Estimates for ideal, clean interfaces

With ML-predicted r2SCAN+rVV10, we obtain for Fm-3m Fe3Si(100) on Cmce CoGe2(111) a work of separation of 3.9 J/m².
Calculations on a film of cubic PdCu<sub>3</sub>(100) on corundum-type Mg<sub>4</sub>Nb<sub>2</sub>O<sub>9</sub>(0001) with ML-predicted r2SCAN+rVV10 (remark: this method failed a lab check: work of separation) yield a work of separation of 0.9 J/m².
With ML-predicted r2SCAN+rVV10, we obtain for Fm-3m TiC(100) on I-42d SiO2(101) (remark: this method failed a lab check: work of separation) a work of separation of 1.5 J/m².
With ML-predicted r2SCAN+rVV10, we obtain for a film of hexagonal Nb<sub>2</sub>AlC(10-10) on orthorhombic CaSO<sub>4</sub>(100) (remark: this method failed a lab check: work of separation) a work of separation of 0.5 J/m².
Calculations on a film of cubic LaSb(100) on monoclinic ZrO<sub>2</sub>(11-1) with ML-predicted r2SCAN+rVV10 (remark: this method failed a lab check: work of separation) yield a work of separation of 0.8 J/m².
Calculations on a film of cubic Mo<sub>3</sub>Si(111) on rhombohedral RbHoO<sub>2</sub>(0001) with ML-predicted r2SCAN+rVV10 (remark: this method failed a lab check: work of separation) yield a work of separation of 0.5 J/m².
With ML-predicted r2SCAN+rVV10, we obtain for a film of orthorhombic PtSi(101) on fcc Rh(111) a work of separation of 3.8 J/m².
Calculations on a film of antifluorite Mg<sub>2</sub>Si(110) on cubic InAs(110) with ML-predicted r2SCAN+rVV10 yield a work of separation of 1.7 J/m².
With ML-predicted r2SCAN+rVV10, we obtain for a film of α-V<sub>2</sub>C(110) on tetragonal PdHg(111) a work of separation of 3.9 J/m².
Calculations on Pmmn Cu3Ge(100) on Pm-3m NiAl(111) with ML-predicted r2SCAN+rVV10 yield a work of separation of 3.1 J/m².
With ML-predicted r2SCAN+rVV10, we obtain for Pm-3m TaIr3(100) on P-4m2 InGaP2(112) [zincblende (110)] (remark: this method failed a lab check: work of separation) a work of separation of 3.7 J/m².
Calculations on a film of bcc V(110) on monoclinic Ga<sub>4</sub>GeO<sub>8</sub>(001) with ML-predicted r2SCAN+rVV10 (remark: this method failed a lab check: work of separation) yield a work of separation of 4 J/m².
Calculations on the interface between Mo(110) and RuO<sub>2</sub>(100) with ML-predicted r2SCAN+rVV10 (remark: this method has passed no lab check, and failed one on pairs that react) yield a work of separation of 4.3 J/m².
With ML-predicted r2SCAN+rVV10, we obtain for a film of rhombohedral Ni<sub>3</sub>C(11-23) on rhombohedral RbHoO<sub>2</sub>(10-14) (remark: this method failed a lab check: work of separation) a work of separation of 1.2 J/m².
Calculations on a film of marcasite-type NiSb<sub>2</sub>(101) on cubic RuAl(100) with ML-predicted r2SCAN+rVV10 yield a work of separation of 3.6 J/m².
With ML-predicted r2SCAN+rVV10, we obtain for a film of cubic TiRu(100) on rock-salt LiF(100) (remark: this method failed a lab check: work of separation) a work of separation of 0.6 J/m².
With ML-predicted r2SCAN+rVV10, we obtain for Pm-3m KMgF3(100) on P42/mnm MnO2(100) a work of separation of 1 J/m².
With ML-predicted r2SCAN+rVV10, we obtain for a film of tetragonal Pb<sub>2</sub>ZrTiO<sub>6</sub>(110) [perovskite (100)] on cubic Rb<sub>2</sub>Se(110) a work of separation of 0.8 J/m².
Calculations on P-6m2 TaN(10-10) on Fm-3m PbSe(100) with ML-predicted r2SCAN+rVV10 (remark: this method failed a lab check: work of separation) yield a work of separation of 0.6 J/m².
Calculations on a film of cubic DyH<sub>2</sub>(110) on orthorhombic Ag<sub>3</sub>Sn(100) with ML-predicted r2SCAN+rVV10 yield a work of separation of 1.4 J/m².
With ML-predicted r2SCAN+rVV10, we obtain for the interface between NiAl(110) and W<sub>5</sub>Si<sub>3</sub>(101) (remark: this method has passed no lab check, and failed one on pairs that react) a work of separation of 3.5 J/m².
With ML-predicted r2SCAN+rVV10, we obtain for a film of MAX-phase Ti<sub>2</sub>AlN(10-10) on SiC(110) [F-43m] (remark: this method failed a lab check: work of separation) a work of separation of 2.5 J/m².
With ML-predicted r2SCAN+rVV10, we obtain for Pm-3m TiRe(110) on P63/mmc NiAs(10-10) a work of separation of 3.5 J/m².
With ML-predicted r2SCAN+rVV10, we obtain for a film of cubic CdSe(100) on fergusonite GdNbO<sub>4</sub>(110) a work of separation of 0.7 J/m².